NbS2Cl2 (P-1) / ML-r²SCAN / r2SCAN gap without the coupling 1.72 eV
SrZn2GaSi (I4mm) / ML-r²SCAN / width of hyperbolic range 0.204 eV
Li2H19C10NO14 (P-1) / ML-r2SCAN+rVV10 shifted to the HSE06 gap / onset of direct absorption at 10 per μm 3.88 eV
Ir4SrRhLa2 (Amm2) / ML-r²SCAN / elastic constant (C33) 190 GPa
YFe2CoO6 (P-3c1), at 300 K / ML-r²SCAN / heat capacity weighted anharmonic linewidth percent of frequency 1.71
InPtAsS2 (Cmc2_1), neutral sulfur vacancy defect (Vac_S) / ML-r²SCAN / change of the net moment by a vacancy 0.000 μB
Co3Si2Ni3 (Fm-3m) / ML-r²SCAN / sunlight absorbed by an opaque piece 39.9 %
NbPd4Ca2Ge3 (P-4m2) / ML-r²SCAN / unscreened plasma energy of free electrons 2.80 eV
C10H10Cl8N2Si (P-1) / ML-r2SCAN+rVV10 / distance to the next conduction band 0.06 eV
RhV2Ge (P4_2/mmc) / ML-r²SCAN / lowest plasma frequency 2.90 eV
Au2Fe4Y3 (C2/m) / ML-r²SCAN / elastic constant (C44) 39.8 GPa
Ga4CuBiLi2O12 (Immm), neutral oxygen vacancy defect (Vac_O) / ML-r²SCAN / change of the net moment by a vacancy 0.000 μB
MnH10As4O16 (P-1), at 300 K / ML-r2SCAN+U / median lifetime (heat carriers) 5.5 ps
AsY2Cu4Si4 (Immm) / ML-r²SCAN / rms Fermi velocity 6.41 ×10⁵ m/s
Cu2ZnGeS4(001) with a Ba3GeO(010) overlayer / ML-r2SCAN+rVV10 with HSE06 band edges / conduction offset (film less substrate) 0.07 eV
MgAg2SiTe4 (I-42m), at 300 K / ML-r2SCAN+rVV10 / median speed (heat carriers) 1.41 km/s